MgVRuNi [F-43m] was studied in ML-r2SCAN meta-GGA, where its estimated bandgap energy equals 0.00 eV.
hexagonal Zr3Nb2Si3 [#193] was studied in ML-r2SCAN meta-GGA, where its estimated bandgap energy equals 0.00 eV.